{"formula": "AlCo₂Ni₃Ir₃", "sg": "Pmmm", "xc": "ML-r2SCAN", "absolute value of the spin polarization at E_F [%]": 35.0}
{"formula": "Ga₆IrBi₂", "sg": "P6̄2m", "xc": "ML-r2SCAN", "ω_p,min [eV]": 4.25}